Within ML-r2SCAN+rVV10, bilayer Zr2PdSe6 (remark: this method failed a lab check) is found to have a work of separation of 0.326 J/m².
Within ML-r2SCAN+rVV10, bilayer AgTe2Br (remark: this method failed a lab check) is found to have a work of separation of 0.343 J/m².
Within ML-r2SCAN+rVV10, bilayer CrCuAs2S6 (remark: this method failed a lab check) is found to have a work of separation of 0.288 J/m².
Within ML-r2SCAN+rVV10, bilayer Ta2RbF12 (remark: this method failed a lab check) is found to have a work of separation of 0.267 J/m².
Within ML-r2SCAN+rVV10, bilayer NiCl3 (remark: this method failed a lab check) is found to have a work of separation of 0.229 J/m².
bilayer Sr2FeO3Br was studied in ML-r2SCAN+rVV10 (remark: this method failed a lab check), where its work of separation equals 0.324 J/m².
Within ML-r2SCAN+rVV10, bilayer HfNI (remark: this method failed a lab check) is found to have a work of separation of 0.277 J/m².
bilayer V2Te3 was studied in ML-r2SCAN+rVV10 (remark: this method failed a lab check), where its work of separation equals 0.343 J/m².
bilayer LiI2Cl was studied in ML-r2SCAN+rVV10 (remark: this method failed a lab check), where its work of separation equals 0.252 J/m².
bilayer InTe2 was studied in ML-r2SCAN+rVV10 (remark: this method failed a lab check), where its work of separation equals 0.337 J/m².
Within ML-r2SCAN+rVV10, bilayer Rh2Se3 (remark: this method failed a lab check) is found to have a work of separation of 0.463 J/m².
Within ML-r2SCAN+rVV10, bilayer TaTe4Cl (remark: this method failed a lab check) is found to have a work of separation of 0.308 J/m².
Within ML-r2SCAN+rVV10, bilayer MgIn2O4 (remark: this method failed a lab check) is found to have a work of separation of 0.383 J/m².
Within ML-r2SCAN+rVV10, bilayer Ba(OH)2 (remark: this method failed a lab check) is found to have a work of separation of 0.468 J/m².
bilayer TiGeSe was studied in ML-r2SCAN+rVV10 (remark: this method failed a lab check), where its work of separation equals 0.465 J/m².
bilayer Ce2PI2 was studied in ML-r2SCAN+rVV10 (remark: this method failed a lab check), where its work of separation equals 0.222 J/m².
Within ML-r2SCAN+rVV10, bilayer TiNbS4 (remark: this method failed a lab check) is found to have a work of separation of 0.349 J/m².
bilayer TaCo2Te3 was studied in ML-r2SCAN+rVV10 (remark: this method failed a lab check), where its work of separation equals 0.346 J/m².
bilayer NbOsTe4 was studied in ML-r2SCAN+rVV10 (remark: this method failed a lab check), where its work of separation equals 0.374 J/m².
Within ML-r2SCAN+rVV10, bilayer SnAs2Se6 (remark: this method failed a lab check) is found to have a work of separation of 0.273 J/m².
bilayer V3Se8 was studied in ML-r2SCAN+rVV10 (remark: this method failed a lab check), where its work of separation equals 0.354 J/m².
Within ML-r2SCAN+rVV10, bilayer Ti2SbTe2 (remark: this method failed a lab check) is found to have a work of separation of 0.382 J/m².
Within ML-r2SCAN+rVV10, bilayer PtI2 (remark: this method failed a lab check) is found to have a work of separation of 0.313 J/m².
bilayer CaHBr was studied in ML-r2SCAN+rVV10 (remark: this method failed a lab check), where its work of separation equals 0.278 J/m².
Within ML-r2SCAN+rVV10, bilayer InSe (remark: this method failed a lab check) is found to have a work of separation of 0.240 J/m².
Within ML-r2SCAN+rVV10, bilayer Ti2BiCl2 (remark: this method failed a lab check) is found to have a work of separation of 0.275 J/m².
Within ML-r2SCAN+rVV10, bilayer ScPSe3 (remark: this method failed a lab check) is found to have a work of separation of 0.258 J/m².
Within ML-r2SCAN+rVV10, bilayer TaFeSe3 (remark: this method failed a lab check) is found to have a work of separation of 0.315 J/m².
Within ML-r2SCAN+rVV10, bilayer LaTaTe (remark: this method failed a lab check) is found to have a work of separation of 0.416 J/m².
Within ML-r2SCAN+rVV10, bilayer NbCF (remark: this method failed a lab check) is found to have a work of separation of 0.314 J/m².
bilayer AgAlP2Se6 was studied in ML-r2SCAN+rVV10 (remark: this method failed a lab check), where its work of separation equals 0.257 J/m².
bilayer FeC2P2Se2 was studied in ML-r2SCAN+rVV10 (remark: this method failed a lab check), where its work of separation equals 0.300 J/m².